compound	symmetry	functional	estimated Eg [eV]
tetragonal Ni₂S₄Ta	P-42m	ML-r2SCAN+rVV10	0.0